Estimated by a model fitted to DFT

crystal & symmetry & case & method & remark & (2-/-) defect level above the top of the valence band [eV] \\
\hline
monoclinic HfO2 & P2_1/c, monoclinic & Na_i–Lu_Hf pair & estimated HSE & shallow levels aren't counted & 5.67 \\